HfPd4P2 (space group P42/mnm) by ML-r2SCAN meta-GGA -> orientation-averaged linear expansion coefficient α(300 K) 12.0 10⁻⁶/K
Sc2AlV3P3 (space group P21) by ML-r2SCAN meta-GGA -> predicted band gap 0.00 eV
amorphous Nb-Ti-Si-O (cation ratio Nb:Ti:Si = 48:33:19) by ML-r2SCAN with HSE06's shift (remark: a learned potential made the glass; this method failed a lab check) -> predicted band gap energy by the Tauc method 4.21 eV
amorphous aluminum-arsenic-tellurium-selenium-sulfur (13 at.% Al, 19 at.% As, 37 at.% Te, 19 at.% Se and 12 at.% S) by ML-r2SCAN+D3 (remark: a learned potential made the glass) -> E_form -0.20 eV atom⁻¹
monoclinic Sr2CaWO6, substitutional promethium on the calcium site (Pm_Ca) by ML-r2SCAN with HSE06 band edges (remark: further charges may be stable; 4f levels left out) -> (+/0) level relative to the valence band maximum 4.07 eV
Bi2NiMnO6 (space group C2/c) by ML-r2SCAN+U and PBEsol+U -> static relative permittivity 46.4
Al0.5Ga0.5Sb/In0.8125Ga0.1875As0.8125Sb0.1875 on GaSb(110) by ML-HSE06 + spin-orbit coupling (remark: this method failed a lab check) -> Ec(In0.8125Ga0.1875As0.8125Sb0.1875) - Ec(Al0.5Ga0.5Sb) -1.26 eV
1L-GaTe in contact with Ta2Se by ML-r2SCAN+rVV10 with HSE06 band edges (remark: this method failed a lab check) -> n-type Schottky barrier 0.37 eV